Estimated by a model fitted to DFT

crystal; space group; system; method; remark; result
4H-SiC; -; complex of substitutional Cl on the C site and the Se-on-Si substitution at nearest-neighbour separation; ML-estimated HSE06; -; binding energy, neutral complex from neutral partners 2.01 eV
HfO2; Pca21; O_i defect next to Lu occupying one Hf site; ML-HSE06; shallow levels aren't counted; transition level above valence band (+2/+1) 0.52 eV